# Predictions of a model fitted to DFT for materials that may not exist

ML-DFT (r2SCAN) run on Sc4MgCu5 (space group P4/mmm) finished: imaginary dielectric function ε_2 (interband only) at 3 eV = 7.67